Output of a DFT surrogate (not first-principles results).

Compound, Theory, Remark, Formation energy [eV/atom]
amorphous Cu0.67Al0.33, ML-DFT (r2SCAN), a learned potential made the glass, -0.1
amorphous Sb35Bi16Te43S6, ML-r2SCAN+rVV10, a learned potential made the glass, -0.1
amorphous Mo0.35Al0.35Sc0.3, ML-DFT (r2SCAN), a learned potential made the glass, -0.1
amorphous Ni77Si12Nb11 oxide, ML-r2SCAN+rVV10, a learned potential made the glass, -2.0
"amorphous hafnium silicon oxynitride (Si/(Hf+Si) = 0.3, N/(N+O) = 0.29)", ML-r2SCAN+rVV10, a learned potential made the glass, -2.9
amorphous Zr0.73Ca0.16Si0.06Ta0.05O1.86, ML-r2SCAN+rVV10, a learned potential made the glass, -3.6
amorphous B38Si62 at 2.172 g/cm³, ML-r2SCAN+rVV10, a learned potential made the glass, 0.3
amorphous Na0.78Li0.22Ox, ML-r2SCAN+rVV10, a learned potential made the glass, -1.6
amorphous H0.61Al0.39 (ρ = 1.882 g/cm³), ML-r2SCAN+rVV10, a learned potential made the glass, -0.2
amorphous Ca0.67La0.24Ti0.09, ML-DFT (r2SCAN), a learned potential made the glass, 0.1
amorphous B0.38W0.29Mo0.23Al0.1, ML-DFT (r2SCAN), a learned potential made the glass, 0.0
amorphous N0.52Pb0.37C0.11 (ρ = 2.466 g/cm³), ML-r2SCAN+rVV10, a learned potential made the glass, 0.0
amorphous Ni0.87Mo0.08B0.05, ML-DFT (r2SCAN), a learned potential made the glass, 0.1
amorphous Ti0.56Si0.26Ni0.18 (ρ = 2.801 g/cm³), ML-r2SCAN+rVV10, a learned potential made the glass, -0.3
amorphous Si0.55Zn0.45O1.55, ML-r2SCAN+rVV10, a learned potential made the glass, -2.5
amorphous Si32Sb10S58, ML-r2SCAN+rVV10, a learned potential made the glass, -0.5
amorphous Fe0.78Si0.09B0.08Nb0.05, ML-DFT (r2SCAN), a learned potential made the glass, 0.0
"amorphous silicon aluminum oxynitride (Al/(Si+Al) = 0.41, N/(N+O) = 0.21)", ML-r2SCAN+rVV10, a learned potential made the glass, -2.6
amorphous Te0.57As0.21Se0.16Si0.06, ML-r2SCAN+rVV10, a learned potential made the glass, 0.0
amorphous Ta0.89Al0.11O2.39, ML-r2SCAN+rVV10, a learned potential made the glass, -3.0
amorphous Si0.72Ta0.28O2.14, ML-r2SCAN+rVV10, a learned potential made the glass, -3.0
amorphous Si0.4B0.3Ca0.3O1.55, ML-r2SCAN+rVV10, a learned potential made the glass, -3.0
amorphous Hf67La21Si8Te4 oxynitride with 14% N, ML-r2SCAN+rVV10, a learned potential made the glass, -3.3
amorphous Se0.71Ge0.18As0.11, ML-r2SCAN+rVV10, a learned potential made the glass, -0.1
amorphous C15Ge3K82, ML-r2SCAN+rVV10, a learned potential made the glass, -0.3
amorphous Te0.76Ge0.18P0.06, ML-r2SCAN+rVV10, a learned potential made the glass, 0.1
amorphous Sc70N30 at 2.583 g/cm³, ML-r2SCAN+rVV10, a learned potential made the glass, -1.1
amorphous La0.67Ni0.33, ML-DFT (r2SCAN), a learned potential made the glass, -0.1
"amorphous silicon aluminum oxynitride (Al/(Si+Al) = 0.1, N/(N+O) = 0.1)", ML-r2SCAN+rVV10, a learned potential made the glass, -2.7
amorphous Si0.37B0.26Al0.25Zn0.12O1.63, ML-r2SCAN+rVV10, a learned potential made the glass, -2.8
amorphous Al64Ti36 oxynitride with 42% N, ML-r2SCAN+rVV10, a learned potential made the glass, -2.4
amorphous Se0.52Sb0.21Ge0.19Si0.08, ML-r2SCAN+rVV10, a learned potential made the glass, -0.2